Rough figures, taken from calculations and perturbed at random

AlN (P63mc), O migration by the interstitial mechanism, wurtzite, charge -2 by approximate r2SCAN → E_mig within the (0 0 1) plane 1.1 eV
sapphire (Al2O3), N-vacancy pair (NO–VO) by approximate HSE06 → pair binding energy (positive if bound) for (N_O–Va_O) (q = -1) from N_O (q = -1) + Va_O (q = 0) 0.52 eV